Neural-network predictions for known or invented materials

- ZnN2H6Cl [C2/c]: ML-r²SCAN+rVV10 predicted slope of Eg versus the natural logarithm of volume -1.0 eV
- Nb5Mo4Pt [P4/mmm]: ML-r²SCAN density of states at the Fermi level 0.7 per eV per atom
- ZnCuAgPt [P4mm]: ML-r²SCAN opaque-surface solar absorptance α_sol 28 %
- AgSmS2 [P3m1]: ML-r²SCAN stiffness coefficient c44 13 GPa